Estimated by a model fitted to DFT

estimated HSE06 gives beryllium at an interstitial site neighboring an iron-for-silicon substitution (Be_i–Fe_Si) in alpha-quartz SiO2 (space group P3221, trigonal) an Eb (EF at the CBM, positive = bound) of 0.51 eV.
surrogate HSE06 gives a tungsten-for-indium substitution neighboring a niobium-for-indium substitution (W_In–Nb_In) in c-In2O3 an Eb (neutral pair from neutral constituents, positive = bound) of -0.79 eV.
ML-HSE06 gives In on Ga's site next to interstitial Ni in zinc-blende GaAs (space group F-43m) (remark: shallow levels aren't counted) a (+1/0) thermodynamic transition level above the valence band edge of 0.21 eV.
surrogate r²SCAN gives V_Ti-mediated Br_Ti diffusion in C54 TiSi2 a migration barrier of 4.04 eV.
surrogate r²SCAN predicts that zinc hopping between interstitial positions in monoclinic ZrO2 (+2 charge state) has a migration barrier of 2.15 eV.
ML-HSE06 predicts that copper at an interstitial site neighboring hafnium on a lattice site (Cu_i–Hf_Ge) in Ge has an Eb (neutral pair from neutral constituents, positive = bound) of 0.2 eV.
estimated HSE06 gives a missing nitrogen atom neighboring a calcium-for-boron substitution (V_N–Ca_B) in h-BN (remark: shallow levels aren't counted) a (+2/+1) thermodynamic transition level above the valence band edge of 0.08 eV.
ML-estimated HSE06 predicts that a potassium-for-aluminum substitution neighboring a bromine-for-oxygen substitution (K_Al–Br_O) in α-Al2O3 has an Eb ((Br_O-K_Al)^+2 from Br_O^+1 + K_Al^+1, positive = bound) of 1.31 eV.
estimated HSE06 predicts that a tungsten-for-aluminum substitution neighboring a tin-for-aluminum substitution (W_Al–Sn_Al) in AlN (remark: shallow levels aren't counted) has a (+1/0) thermodynamic transition level above the valence band edge of 3.9 eV.
ML-predicted HSE06 gives a scandium-for-calcium substitution neighboring a magnesium-for-calcium substitution (Sc_Ca–Mg_Ca) in CaF2 (space group Fm-3m, cubic) (remark: shallow levels aren't counted) a (+1/0) thermodynamic transition level above the valence band edge of 8.09 eV.
estimated HSE06 predicts that interstitial Cr next to interstitial Mn in diamond cubic Si (space group Fd-3m) has an Eb ((Cr_i-Mn_i)^+2 from Cr_i^+1 + Mn_i^+1, positive = bound) of 0.35 eV.
ML-HSE06 gives manganese at an interstitial site neighboring a germanium-for-gallium substitution (Mn_i–Ge_Ga) in GaN an Eb (neutral pair from neutral constituents, positive = bound) of 0.14 eV.
ML-HSE06 gives a palladium-for-carbon substitution neighboring a fluorine-for-carbon substitution (Pd_C–F_C) in 4H-SiC an Eb ((F_C-Pd_C)^+1 from F_C^+1 + Pd_C^0, positive = bound) of 1.66 eV.
ML-HSE06 gives a copper-for-zinc substitution neighboring a chlorine-for-sulfur substitution (Cu_Zn–Cl_S) in sphalerite (ZnS) an Eb (EF at midgap, positive = bound) of 0.82 eV.
estimated HSE06 gives nickel at an interstitial site neighboring a gallium-for-zirconium substitution (Ni_i–Ga_Zr) in zircon-type ZrSiO4 (remark: shallow levels aren't counted) a (-2/-3) thermodynamic transition level above the valence band edge of 6.08 eV.
ML-estimated HSE06 gives a tantalum-for-silicon substitution neighboring a tantalum-for-silicon substitution (Ta_Si–Ta_Si) in β-Si3N4 an Eb (EF at the CBM, positive = bound) of 0.17 eV.
estimated HSE06 predicts that W on Zr's site next to Y on Hf's site in HfZrO4 (space group Pc) (an ordered alloy) has an Eb ((W_Zr-Y_Hf)^-2 from W_Zr^-1 + Y_Hf^-1, positive = bound) of -0.06 eV.
ML-predicted HSE06 gives a selenium-for-oxygen substitution neighboring an indium-for-germanium substitution (Se_O–In_Ge) in rutile GeO2 (space group P42/mnm, tetragonal) an Eb ((In_Ge-Se_O)^-1 from In_Ge^-1 + Se_O^0, positive = bound) of 0 eV.
estimated r²SCAN gives nickel hopping between interstitial positions in ZnO (neutral) a migration barrier of 0.68 eV.
ML-estimated r²SCAN gives iron hopping between interstitial positions in bulk 2H-WSe2 (+1 charge state) a migration barrier of 0.89 eV.
ML-estimated HSE06 predicts that cobalt at an interstitial site neighboring a tin-for-hafnium substitution (Co_i–Sn_Hf) in o-HfO2 (space group Pca21, orthorhombic) (remark: shallow levels aren't counted) has a (+3/+2) thermodynamic transition level above the valence band edge of 1.61 eV.
ML-estimated HSE06 gives a missing hafnium atom neighboring a sodium-for-silicon substitution (V_Hf–Na_Si) in hafnon (HfSiO4) (remark: shallow levels aren't counted) a (-6/-7) thermodynamic transition level above the valence band edge of 3.78 eV.
estimated HSE06 predicts that a carbon-for-tin substitution neighboring a boron-for-tin substitution (C_Sn–B_Sn) in cassiterite (SnO2) has an Eb (EF at the VBM, positive = bound) of 1.19 eV.
ML-estimated r²SCAN predicts that aluminum hopping between interstitial positions in MgO (-1 charge state) has a migration barrier of 1.36 eV.